Learned estimates of DFT results for real and hypothetical materials (not simulated directly):

We ran ML-r2SCAN+rVV10 on CeAg₂Br₈ (cerium silver bromide) (space group C2/m, No. 12) and found that its energy of formation is -0.95 eV per atom.
When a Pd₃P contact on AlSb (001) is calculated with ML-r2SCAN with HSE06 band edges (remark: this method failed a lab check), the electron barrier is 0.97 eV.